Machine-learning estimates, not calculations

baryte-type BaSO<sub>4</sub>(100) with a Ta(110) overlayer by surrogate r2SCAN+rVV10 (remark: this method failed a lab check: a work of adhesion's change between two substrates) -> work of separation 0.81 J/m²
Fm-3m Co2FeAl(110) on I-42d CuAlSe2(110) by surrogate r2SCAN+rVV10 (remark: this method failed a lab check: work of separation) -> work of separation 1.69 J/m²